Estimated by a model fitted to DFT

[ML-r²SCAN+rVV10] Im-3m Nb(100)/R-3m Ba2PCl(10-14) junction (remark: this method failed a lab check: work of separation): work of separation = 1.47 J/m²
[ML-r²SCAN+rVV10] Pm-3m LuMg(111)/Fm-3m DyH2(110) junction: work of separation = 1.59 J/m²
[ML-r²SCAN+rVV10] R32 Ni3S2(10-11) on Pm-3m SrHg(110): work of separation = 1.63 J/m²
[ML-r²SCAN+rVV10] R-3m PtCoO2(0001)/Fm-3m VH2(111) junction: work of separation = 4.5 J/m²
[ML-r²SCAN+rVV10] I4/mmm VNi3(001)/I4/mmm Na4OI2(001) junction (remark: this method failed a lab check: work of separation): work of separation = 0.62 J/m²
[ML-r²SCAN+rVV10] Fm-3m TbAs(100)/Pm-3m Na3OCl(100) junction (remark: this method failed a lab check: work of separation): work of separation = 1.15 J/m²
[ML-r²SCAN+rVV10] Cmcm InBr(010)/Pmn2_1 Te2SO7(010) junction: work of separation = 0.19 J/m²
[ML-r²SCAN+rVV10] P4/mcc NbTe4(100)/Fm-3m Co2FeAl(110) junction: work of separation = 1.49 J/m²
[ML-r²SCAN+rVV10] P-3m1 Ni2In3(01-11)/Fm-3m Cu(110) junction: work of separation = 2.4 J/m²
[ML-r²SCAN+rVV10] P-6m2 WN(10-10) on Fd-3m ZnFe2O4(100) (remark: this method failed a lab check: work of separation): work of separation = 2 J/m²
[ML-r²SCAN+rVV10] P6/mmm HfB2(11-20)/Pnma SrZnO2(100) junction (remark: this method failed a lab check: work of separation): work of separation = 2.66 J/m²
[ML-r²SCAN+rVV10] Im-3m Na(110) on Fm-3m Rb2Te(110) (remark: this method failed a lab check: work of separation): work of separation = 0.28 J/m²
[ML-r²SCAN+rVV10] Re(0001) on ZrN(001) (rock salt structure) (remark: this method has passed no lab check, and failed one on pairs that react): work of separation = 3.12 J/m²
[ML-r²SCAN+rVV10] F-43m BeSe(111)A/R-3m Ge4As2Te7(0001) junction: work of separation = 0.29 J/m²
[ML-r²SCAN+rVV10] Pm-3n Nb3Ge(100)/I4/mmm Ba2ZrS4(001) junction (remark: this method failed a lab check: work of separation): work of separation = 1.83 J/m²
[ML-r²SCAN+rVV10] Pm-3m BaMoO3(100) on I4/mcm CuAl2(110): work of separation = 2.24 J/m²